Machine-learning estimates, not calculations

* β-Co(111) on VTc(110): ML-r2SCAN+rVV10 work of separation 5 J/m²